# Machine-learning estimates for possibly hypothetical materials (not calculations)

When MgAs2O6 (P42/mnm, tetragonal) is calculated with ML-r2SCANh, the low-frequency dielectric constant is 10.8.
We ran ML-r2SCAN+U on Nd3Si4BiO14 (P2/m, monoclinic) and found that its compression modulus is 124 GPa.
We ran ML-r2SCAN with HSE06 band edges on Ni replacing Ga in copper gallium disulfide (I-42d, tetragonal) (in the growth that favours it most) (remark: further charges may be stable) and found that its formation energy for EF in the middle of the band gap is -0.01 eV.
When MoIr2Si3 (Pmc21) is calculated with ML-r²SCAN, the ħω_p is 3.39 eV.
When amorphous Co71Fe13Y6B10 is calculated with ML-r²SCAN (remark: a learned potential made the glass), the energy of formation is 0.03 eV atom⁻¹.
When Li replacing Cd in BaCd2MgSi2O8 (P-3m1, trigonal) is calculated with ML-r2SCAN with HSE06 band edges (remark: further charges may be stable), the ε(0/-) − Ev is 1.29 eV.
When Mg and Ti on each other's sites in Ti2Mg (P63/mmc) (charge: 0) is calculated with ML-r²SCAN, the defect formation energy E_form of a closely spaced antisite pair is 0.61 eV.
When the ZnS(001)/ZrGe interface is calculated with ML-r²SCAN, the γ_int is -0.19 J/m^2.
We ran ML-r2SCAN+rVV10 with HSE06 band edges on N replacing P in SrIn2P2 (P63/mmc, hexagonal) (remark: further charges may be stable) and found that its ε(0/-) − Ev is 1.06 eV.
We ran ML-r²SCAN on SnTeSeO6 (P21/c) and found that its clamped-ion dielectric permittivity ε(∞) is 3.88.
We ran ML-r2SCAN+rVV10 with HSE06 band edges on a Mg monovacancy in ordered MgSe0.6S0.4 (R-3m, rhombohedral) (remark: further charges may be stable) and found that its ε(0/-) − Ev is 0.44 eV.
When amorphous Si47Ta34Mg19 oxide is calculated with ML-r²SCAN (remark: a learned potential made the glass), the estimated electronic gap counting tail states is 3.87 eV.
When ZnSe/Zn0.9375Mg0.0625S0.3125Se0.6875 on GaAs(110) is calculated with ML-HSE06 with spin–orbit coupling (remark: this method failed a lab check), the barrier height for holes going from ZnSe to Zn0.9375Mg0.0625S0.3125Se0.6875 is 0.17 eV.
We ran ML-r²SCAN on CrRu2Fe5 (Fmm2) and found that its shear modulus G is 78 GPa.
When LaIn3Si2(0001) surface (P6/mmm, hexagonal) is calculated with ML-r²SCAN, the workfunction is 4.01 eV.
We ran ML-r²SCAN on the (120) surface of Cu2BeGeS4 (Pmn21) (from the bulk band edges) and found that its IP is 5.18 eV.
When an amorphous SiO2–HfO2 dielectric stack incorporating a layer of Po–Ba–O with cation fractions of 75% Po and 25% Ba is calculated with ML-r²SCAN (remark: a learned potential made the glass; this method failed a lab check; the HfO2 is largely crystalline), the shift in threshold voltage is -1.049 V.
We ran ML-r2SCAN+rVV10 with HSE06 band edges on BaMg2Sb2(0001) on a CuInS2(110) substrate and found that its barrier height for holes going from BaMg2Sb2 to CuInS2 is 0.43 eV.
We ran ML-r2SCAN and r2SCAN+rVV10 on Ag5AlS4 (Pc) and found that its low-frequency dielectric constant is 13.4.
When amorphous Ti-B-Si-O-N (cation ratio Ti:B:Si = 54:33:13, N/(N+O) = 0.35) is calculated with ML-r2SCAN with HSE06's shift (remark: a learned potential made the glass; this method failed a lab check), the estimated Tauc-plot optical bandgap is 3.33 eV.
We ran ML-r²SCAN on Na2Ta6C7 (P-3m1, trigonal) and found that its ħω_p is 3.46 eV.
When HoZn2Hf2F15 (R3c, rhombohedral) is calculated with ML-PBE0 (remark: without LO-TO splitting), the highest optical phonon frequency at Γ is 663 cm⁻¹.
We ran ML-r2SCAN+rVV10 on SiO2(100) [I-42d] with a VN(100) overlayer (remark: this method failed a lab check) and found that its work of separation per unit area is 1.82 J/m^2.
We ran ML-r2SCAN+rVV10 on I4/mcm CuAl2(110) on Fm-3m KCl(100), fit 2 (remark: this method failed a lab check) and found that its work of separation per unit area is 0.30 J/m^2.
We ran ML-r²SCAN on ZrPdMg2 (Cmcm, orthorhombic) and found that its ħω_p is 3.40 eV.
When Bi2B2Se(01-12) surface (R-3m, rhombohedral) is calculated with ML-r²SCAN, the workfunction is 4.34 eV.
When the PbSn0.25Ti0.75O3/Sr0.5Pb0.5Sn0.75Ge0.25O3 interface on KTaO3(001) is calculated with an ML model of a dielectric-dependent hybrid with spin–orbit coupling (remark: this method failed a lab check), the barrier height for electrons going from PbSn0.25Ti0.75O3 to Sr0.5Pb0.5Sn0.75Ge0.25O3 is 0.08 eV.
We ran ML-r²SCAN on an isolated S impurity in manganese metal (I-43m, cubic) and found that its heat of solution with respect to the pure elemental solute is -0.59 eV.
We ran an ML model of a dielectric-dependent hybrid with spin–orbit coupling on La0.5Bi0.5Al0.25Sc0.75O3/CaHfO3 on NaSbO3(001) (remark: this method failed a lab check) and found that its barrier height for holes going from La0.5Bi0.5Al0.25Sc0.75O3 to CaHfO3 is 1.23 eV.
When a Ru(10-11) contact on CuBSe2(101), lattice match 2 is calculated with ML-r2SCAN+rVV10 with HSE06 band edges (remark: this method failed a lab check), the n-type barrier height is 1.66 eV.
When Ba3Y2O5 (I4/mmm, tetragonal) is calculated with ML-r2SCAN+rVV10, the estimated Eg is 0.00 eV.
When an amorphous SiO2–HfO2 dielectric stack incorporating a layer of Sn–Nd–O with cation fractions of 75% Sn and 25% Nd is calculated with ML-r²SCAN (remark: a learned potential made the glass; this method failed a lab check; the HfO2 is largely crystalline), the shift in threshold voltage is -0.168 V.